Estimated by a model fitted to DFT

When I41md NbAs(103) on P63/mmc Ta2AlC(0001) is calculated with estimated r²SCAN+rVV10, the work of separation is 3.82 J/m².
When Ga (010) on a monazite-structured LaPO4 (001) substrate is calculated with estimated r²SCAN+rVV10 (remark: this method failed a lab check: a work of adhesion's change between two substrates), the work of separation is 0.6 J/m².
We ran estimated r²SCAN+rVV10 on Al3Sc(111) on TaN-ended TaN(10−11) (tungsten carbide structure) (remark: this method has passed no lab check, and failed one on pairs that react) and found that its work of separation is 3.04 J/m².
We ran estimated r²SCAN+rVV10 on the NbRu (101)/PdCoO2 (01-12) interface and found that its work of separation is 3.55 J/m².